compound & symmetry & method & estimated bandgap [eV] \\
\hline
rhombohedral barium magnesium zirconium nitride Ba$_3$MgZr$_4$N$_8$ & R$\bar{3}$m & ML-DFT (r2SCAN) & 0.54 \\
tetragonal lutetium nickel germanide Lu$_5$Ni$_4$Ge$_{10}$ & P4/mbm & ML-DFT (r2SCAN) & 0.00 \\